Surrogate-model predictions

ML-estimated r2SCAN+rVV10 gives a Th(111)/Cu2HgSiTe4(103) junction (remark: this method failed a lab check: work of separation) a work of separation of 2.36 J/m².
ML-estimated r2SCAN+rVV10 gives a cubic C(111)/Mg3Sb2(0001) junction a work of separation of 2.43 J/m².
ML-estimated r2SCAN+rVV10 predicts that a Ru2B3(10-11)/Hf3AlN(001) junction has a work of separation of 4.53 J/m².
ML-estimated r2SCAN+rVV10 gives Pnma Sr2Si(100) on R-3c Fe2O3(10-11) a work of separation of 2.59 J/m².
ML-estimated r2SCAN+rVV10 gives a PdGa(111)/Tm(0001) junction a work of separation of 3.76 J/m².
ML-estimated r2SCAN+rVV10 gives a ZrB2(0001)/PrOCl(001) junction (remark: this method failed a lab check: work of separation) a work of separation of 0.95 J/m².
ML-estimated r2SCAN+rVV10 predicts that an AgInS2(101)/NaBr(110) junction has a work of separation of 0.36 J/m².
ML-estimated r2SCAN+rVV10 predicts that a RuAs2(001)/GaP(110) junction has a work of separation of 1.73 J/m².
ML-estimated r2SCAN+rVV10 predicts that a Nb5Te4(110)/CuSe2(010) junction has a work of separation of 0.69 J/m².
ML-estimated r2SCAN+rVV10 gives P-62m Yb3Si5(10-11) on Cmc21 BaZnF4(010) (remark: this method failed a lab check: work of separation) a work of separation of 0.71 J/m².
ML-estimated r2SCAN+rVV10 predicts that a Hf3Te2(001)/ZnCl2(100) junction (remark: this method failed a lab check: work of separation) has a work of separation of 0.3 J/m².
ML-estimated r2SCAN+rVV10 gives a Fe3Al(111)/Lu(0001) junction a work of separation of 3.49 J/m².
ML-estimated r2SCAN+rVV10 gives P6/mmm YSi2(11-20) on Pnnm InS(010) (remark: this method failed a lab check: work of separation) a work of separation of 0.94 J/m².
ML-estimated r2SCAN+rVV10 predicts that Os(0001) on Al-ended Ta2AlC(0001) (211 MAX type) (remark: this method has passed no lab check, and failed one on pairs that react) has a work of separation of 4.55 J/m².
ML-estimated r2SCAN+rVV10 gives a Ti2C(100)/Cu2CdSiTe4(001) junction (remark: this method failed a lab check: work of separation) a work of separation of 1.77 J/m².
ML-estimated r2SCAN+rVV10 gives an YbIn(110)/rhombohedral Ga2O3(01-12) junction (remark: this method failed a lab check: work of separation) a work of separation of 1.92 J/m².